Estimates from a network trained on simulations for possibly hypothetical materials (not calculations):

According to ML-r²SCAN, ScMgPdPt (F-43m) has a real part of the relative permittivity at 633 nm of -7.7.
At the ML-r²SCAN level, BaTiF$_{3}$ (R3m) shows a m$_{h}$* (∥ c) of 10.2 mₑ.
According to ML-r²SCAN, Ca$_{3}$Cd$_{2}$Al$_{4}$Si$_{4}$P$_{2}$ (Cm) has a Young's modulus (Y) of 96 GPa.
According to ML-HSE, CsTl(SO4)2 (P-3) has a magnetic moment per atom of 0.000 Bohr magnetons per atom.
According to ML-r2SCAN+rVV10, Rb$_{2}$Cu$_{2}$ZrS$_{4}$ (P4$_{2}$/mcm) has a gap to the next-higher conduction band in the same spin channel of 0.12 eV.
According to ML-r2SCAN shifted to the HSE06 gap, Na$_{3}$In$_{3}$TcO$_{8}$ (R-3m) has a birefringence in the long-wavelength limit of 0.165.
At the ML-r2SCAN+rVV10 level, Ba$_{12}$Ca$_{2}$Co$_{4}$Ni$_{3}$ (Ibam) shows a transport spin polarization of 15 %.
According to ML-r²SCAN, MgPt$_{7}$Bi$_{2}$Sb$_{2}$ (P1) has a sound velocity v$_{T}$ (shear mode) of 1.61 km/s.
According to ML-PBEsol+U, NaSrAsS4 (Ama2) has an energy-harvesting figure of merit FOM_max of 5.07 GPa.
According to ML-r²SCAN, Sn$_{7}$GeAs$_{4}$Cl$_{4}$O$_{16}$ (P4bm) has a frequency ω of the strongest infrared-active mode of 552 cm^-1.
At the ML-r²SCAN level, NiB$_{2}$H$_{2}$Ir$_{2}$Au (P3m1) shows a compressional wave velocity of 4.66 km/s.
According to ML-r2SCAN+rVV10, Ba$_{2}$ScInO$_{5}$ (Cmc2$_{1}$) has an average phonon frequency of 273 cm^-1.
At the ML-r2SCAN + spin-orbit coupling level, C$_{14}$H$_{14}$Na$_{2}$Br$_{2}$Pd$_{4}$ (C2/c) shows a valence-band linear Rashba/Dresselhaus spin-splitting coefficient of 0.0000 eV Å.
According to ML-r2SCAN with HSE06 band edges, antisite tin on the lanthanum sublattice (SnLa) in La$_{3}$CuSnS$_{7}$ (I-4) (remark: further charges may be stable) has a (0/-) defect level below the bottom of the conduction band of 2.00 eV.
According to ML-r²SCAN, Ga$_{5}$P$_{3}$Se$_{3}$ (Pmm2) has an average sound speed v$_{avg}$ of 3.14 km/s.
At the ML-r2SCAN+U+rVV10 level, cadmium dichloride (CdCl$_{2}$) (P6$_{2}$22) shows a m$_{h}$ (∥ ab) of 3.2 mₑ.